formula  symmetry  system  functional  remark  result
C49 zirconium disilicide (010)/tetragonal zinc tin phosphide (100) Schottky contact  -  -  ML-r²SCAN+rVV10 with HSE06 band edges  this method failed a lab check  Schottky barrier to the conduction band 1.0 eV
F1 Li1 O4 Ta2 Zn1  P-6c2  temperature: 300  ML-r2SCAN  -  directionally averaged lattice thermal conductivity κl at 300 K for a monoisotopic composition (Peierls–Boltzmann equation, r2SCAN) 5 W/m-K
pyrite-type platinum diarsenide (100)/tetragonal cadmium tin phosphide (110) heterointerface  -  -  ML-r²SCAN+rVV10 with HSE06 band edges  -  valence band offset Ev(PtAs2) − Ev(CdSnP2) 0.3 eV
Ag4 Ca3 In6 La3 Ni2  P3m1  -  ML-r2SCAN  -  predicted band-gap energy 0.0 eV
MoNi4 on ZnO(10-10)  -  -  ML-r²SCAN with HSE06 band edges  this method failed a lab check  Schottky barrier to the conduction band 0.0 eV
Ca3 Ge2 Sr1  Pmc21  -  ML-r2SCAN  -  hole effective mass 0.6 mₑ
Au1 Ir4 La8  R-3m  (11-20) slab  ML-r2SCAN  -  surface energy per unit area 0.7 J/m2
Co1 In1 S3  R3m  -  ML-r²SCAN+rVV10  -  formation energy -0.5 eV/atom